Machine-learning estimates, not calculations

* RuAl(110) coating on WSi2(110): ML-r²SCAN+rVV10 (remark: this method has passed no lab check, and failed one on pairs that react) reversible work per unit area to separate the interface into two free surfaces 4.56 J/m^2